Wherever a method is named below, the value is a machine-learned estimate of what it would give, not a calculation or measurement. Some random noise has been added.

Checked the ML-estimated DFT-HSE06 binding energy (positive if they attract) (between neutral defects) for a complex of substitutional Br and substitutional Cl in diamond-cubic Ge and got about 2.31 eV.
Result for copper at an interstitial site attached to a vacancy with one C on neighbouring lattice sites in α-germanium (remark: all defects neutral), ML-estimated DFT-HSE06 level, stepwise interstitial binding energy: about 3.4 eV.
The ML-estimated DFT-HSE06 value of the incremental binding energy (separate cluster and interstitial minus the combined complex, all neutral) for diamond-cubic Ge (Fd-3m) containing a single tungsten interstitial attached to a monovacancy with three Sb substituted in its first shell is 2.2 eV.
Note on the Se_Ge–B_Si center in zinc-blende SiGe (an ordered alloy): binding energy (energy released on pairing) for neutral pair from neutral constituents with ML-estimated DFT-HSE06 is 1.55 eV.
